Approximate values from a learned model for known or invented materials

When amorphous As78Sr15La7 oxide is calculated with an ML model of a learned potential, the specific mass is 3.96 g/cm3. We ran ML-r2SCAN meta-GGA on Ta3S4 (R-3) and found that its ρ(300 K) is 246 μΩ·cm. When non-crystalline Te₄₈Sb₂₆Se₂₆ is calculated with ML-r2SCAN+rVV10 (remark: a learned potential made the glass), the gravimetric density is 5.61 g/cm3. We ran ML-HSE06 hybrid DFT on the (311) surface plane of Y₂CuO₄ (C2/m) (from the bulk band edges) and found that its ionization energy is 6.33 eV. We ran ML-r2SCAN+rVV10 on non-crystalline Y₂O₃-SiO₂-B₂O₃ (molar ratio 44.5:43.8:11.7) (remark: a learned potential made the glass) and found that its energy of formation ΔEf is -3.46 eV atom⁻¹. We ran ML-r2SCAN meta-GGA on Dy₃Tm₃Bi₅Te₅ (P4̄m2) and found that its ħω_p is 4.32 eV. We ran ML-r2SCAN+rVV10 on Ra2In3Bi2As (P63/mmc) and found that its bulk modulus K is 36.6 GPa. When Ibam SiSe2(110) on P21/c Ca3WO6(10-1) is calculated with ML-r2SCAN+rVV10 with HSE06 band edges, the valence band offset ΔEv (positive if lower in Ca₃WO₆) is 0.76 eV. We ran ML-r2SCAN+rVV10 on amorphous Ta62Bi33Nb5 oxide (remark: a learned potential made the glass) and found that its energy of formation ΔEf is -2.60 eV atom⁻¹. When LaInFe₂Mo₄O₁₄ (P1̄) is calculated with ML-HSE06 hybrid DFT, the predicted energy band gap is 1.41 eV. When Au2O3 (R-3c) is calculated with ML-PBE0, the static εr is 11.4. We ran ML-r2SCAN+rVV10 on Ni₃GaSr₂ (P6₃/mmc) and found that its bulk modulus K is 61 GPa. When Si(111) covered by LaPt₅ is calculated with ML-r2SCAN with HSE06 band edges (remark: this method failed a lab check), the Ec − EF at the interface is 0.68 eV. We ran ML-HSE06 hybrid DFT on the (11-3) surface of In2Ru2O7 (Cm) (from the bulk band edges) and found that its ionization energy is 6.38 eV. When the (11-20) surface of Al2AsP (R3m) (from the bulk band edges) is calculated with ML-r2SCAN meta-GGA, the ionization energy is 5.69 eV. We ran ML-r2SCAN+rVV10 with HSE06 band edges on I4/mmm TaNi2(001) on C2/m As2Te3(100) (remark: this method failed a lab check) and found that its Ec − EF at the interface is 0.24 eV. We ran ML-r2SCAN+rVV10 on the (010) surface of C8H12N2O6 (P21/c) and found that its surface energy is 0.23 J m-2. We ran ML-r2SCAN+rVV10 with HSE06 band edges on the PtTe/HfSe₂ monolayer junction (remark: this method failed a lab check) and found that its Ec − EF at the interface is 0.26 eV. We ran ML-r2SCAN+rVV10 on C₁₁H₁₄ClN₃O₂S (P1̄) and found that its G-modulus is 5.6 GPa. We ran ML-r2SCAN meta-GGA on amorphous Te51Al6Se43 (remark: a learned potential made the glass) and found that its εs is 24.7. We ran ML-r2SCAN+rVV10 with HSE06 band edges on Cu(111) bonded to CaMoO₄(112) and found that its Ec − EF at the interface is 0.74 eV. We ran ML-r2SCAN+rVV10 on ZnInSbS (Pmn2₁) (temperature: 300) and found that its isotopically pure average lattice thermal conductivity at 300 K (r2SCAN, BTE) is 6.8 W m-1 K-1. When Cs7Ta2PS4Cl14 (P1) is calculated with ML-r2SCAN+rVV10, the average electron effective mass is 8.2 m0. We ran ML-r2SCAN meta-GGA on the (101̄0) surface plane of RuNbZn₆ (P3̄m1) and found that its workfunction is 4.32 eV. When In2Ti2N3 (C2/m) is calculated with ML-r2SCAN, quasi-harmonic to first order, the mean linear thermal expansion coefficient at 300 K from r2SCAN is 9.6 10⁻⁶/K. We ran ML-HSE06 hybrid DFT on LiCu2SbO4 (I-42m) and found that its predicted energy band gap is 0.44 eV. We ran ML-r2SCAN with HSE06 band edges on the point defect O(Si) in ordered MgSiAs₁.₅P₀.₅ (C2) (under the most favorable growth conditions for the defect) (remark: further charges may be stable) and found that its midgap formation energy is 3.17 eV. When amorphous Al54Ni28Si18 oxide is calculated with ML-r2SCAN+rVV10 (remark: a learned potential made the glass), the modulus of elasticity in tension is 123 GPa. We ran ML-r2SCAN+rVV10 with HSE06 band edges on YCu₅(101̄0) (P6/mmm) deposited on BeAl₂O₄(100) (Pnma) (remark: this method failed a lab check) and found that its Ec − EF at the interface is 4.08 eV. We ran ML-HSE06 hybrid DFT on the (010) surface of K3GdAs2S8 (C2/c) (from the bulk band edges) and found that its ionization energy is 5.18 eV. We ran ML-r2SCAN meta-GGA on Al4Cu3AgIr8Pt8 (P1) and found that its ΔEf is -0.38 eV atom⁻¹. We ran ML-HSE06 with spin–orbit coupling on GaAs/In0.3125Al0.4375Ga0.25As0.3125P0.6875 on GaAs(001) (remark: this method failed a lab check) and found that its valence band offset ΔEv (positive if lower in In₀.₃₁₂₅Al₀.₄₃₇₅Ga₀.₂₅As₀.₃₁₂₅P₀.₆₈₇₅) is 0.53 eV.